Machine-learning estimates, not calculations

At the ML-estimated r2SCAN+rVV10 level, La3TaO7(001) covered by β-Co(100) (remark: this method failed a lab check: work of separation) shows a work of separation (WoS) of 1.29 J m⁻². According to ML-estimated r2SCAN+rVV10, Fm-3m YN(100) on Fm-3m SrSe(100) has a work of separation (WoS) of 0.52 J m⁻². According to ML-estimated r2SCAN+rVV10, Cu2ZnGeSe4(101) covered by ZnGeAs2(101) has a work of separation (WoS) of 1.04 J m⁻². According to ML-estimated r2SCAN+rVV10, NaI(100) covered by CuAu(001) (remark: this method failed a lab check: work of separation) has a work of separation (WoS) of 0.66 J m⁻². At the ML-estimated r2SCAN+rVV10 level, P-3m1 Ta2C(0001) on I-42d CdSiAs2(110) (remark: this method failed a lab check: work of separation) shows a work of separation (WoS) of 3 J m⁻². According to ML-estimated r2SCAN+rVV10, Ba3V2O8(01-12) covered by Co2MnSi(110) (remark: this method failed a lab check: work of separation) has a work of separation (WoS) of 0.76 J m⁻². According to ML-estimated r2SCAN+rVV10, Fm-3m Au(110) on Fm-3m NaH(100) (remark: this method failed a lab check: work of separation) has a work of separation (WoS) of 1.14 J m⁻². According to ML-estimated r2SCAN+rVV10, R-3m RbHoO2(10-11) on I4/mmm Sr3Ti2O7(001) has a work of separation (WoS) of 0.48 J m⁻². According to ML-estimated r2SCAN+rVV10, I4/mmm In(001) on F-43m BN(110) (remark: this method failed a lab check: work of separation) has a work of separation (WoS) of 0.41 J m⁻². At the ML-estimated r2SCAN+rVV10 level, OsAl2(001) covered by CuPN2(101) shows a work of separation (WoS) of 3.31 J m⁻². According to ML-estimated r2SCAN+rVV10, cubic LaAlO3(110) covered by HoS(100) (remark: this method failed a lab check: work of separation) has a work of separation (WoS) of 1.32 J m⁻². According to ML-estimated r2SCAN+rVV10, ScAuSn(110) covered by TiSb2(101) (remark: this method failed a lab check: work of separation) has a work of separation (WoS) of 1.9 J m⁻². At the ML-estimated r2SCAN+rVV10 level, K3AuO(100) covered by TiSi2(010) (Cmcm) (remark: this method failed a lab check: work of separation) shows a work of separation (WoS) of 1.03 J m⁻². At the ML-estimated r2SCAN+rVV10 level, ScPt3(110) covered by Cr(110) shows a work of separation (WoS) of 5.3 J m⁻². At the ML-estimated r2SCAN+rVV10 level, C2/m TaSb2(20-1) on R-3m NaYS2(10-14) (remark: this method failed a lab check: work of separation) shows a work of separation (WoS) of 0.39 J m⁻². According to ML-estimated r2SCAN+rVV10, Pm-3m FeNi3(111) on Fm-3m Cu(100) has a work of separation (WoS) of 3.72 J m⁻². At the ML-estimated r2SCAN+rVV10 level, Y2C(10-14) covered by Ta2Se(001) shows a work of separation (WoS) of 1.26 J m⁻². At the ML-estimated r2SCAN+rVV10 level, P6/mmm VB2(10-12) on F-43m ScNiBi(110) (remark: this method failed a lab check: work of separation) shows a work of separation (WoS) of 3.15 J m⁻². At the ML-estimated r2SCAN+rVV10 level, Cu15Si4(110) covered by LiTl(110) shows a work of separation (WoS) of 2.07 J m⁻². According to ML-estimated r2SCAN+rVV10, P63/mmc TaS2(0001) on R-3c NaNO3(0001) (remark: this method failed a lab check: work of separation) has a work of separation (WoS) of 0.19 J m⁻². At the ML-estimated r2SCAN+rVV10 level, Fm-3m Cu(111) on R-3c LaAlO3(01-12) (remark: this method failed a lab check: work of separation) shows a work of separation (WoS) of 1.05 J m⁻². According to ML-estimated r2SCAN+rVV10, monoclinic HfZrO4(102) [ferroelectric hafnia (210)] covered by hexagonal BN(0001) has a work of separation (WoS) of 0.39 J m⁻². At the ML-estimated r2SCAN+rVV10 level, Sr(0001) covered by TiAl(101) shows a work of separation (WoS) of 1.71 J m⁻². According to ML-estimated r2SCAN+rVV10, hexagonal BN(0001) covered by Cu3Al(001) (remark: this method failed a lab check: work of separation) has a work of separation (WoS) of 0.54 J m⁻². According to ML-estimated r2SCAN+rVV10, PrHg(110) covered by Cu(100) has a work of separation (WoS) of 2.42 J m⁻². According to ML-estimated r2SCAN+rVV10, BiI3(0001) covered by body-centered cubic W(100) (remark: this method failed a lab check: work of separation) has a work of separation (WoS) of 1.43 J m⁻². At the ML-estimated r2SCAN+rVV10 level, Zn2PN3(100) covered by ZrS3(001) shows a work of separation (WoS) of 0.46 J m⁻². According to ML-estimated r2SCAN+rVV10, PbF2(111) (fluorite structure) with a Zn(0001) overlayer (remark: this method failed a lab check: a work of adhesion's change between two substrates) has an interfacial cleavage energy of 0.42 J m⁻². At the ML-estimated r2SCAN+rVV10 level, Mg3Sb2(0001) covered by KMgF3(100) shows a work of separation (WoS) of 0.66 J m⁻². According to ML-estimated r2SCAN+rVV10, SrHg(100) covered by Rh2P(100) has a work of separation (WoS) of 3.24 J m⁻². According to ML-estimated r2SCAN+rVV10, GaSb(110) covered by Zn2SnO4(010) [spinel (110)] has a work of separation (WoS) of 1.27 J m⁻². According to ML-estimated r2SCAN+rVV10, Nb3Se4(10-10) covered by Ti4O5(101) has a work of separation (WoS) of 1.72 J m⁻².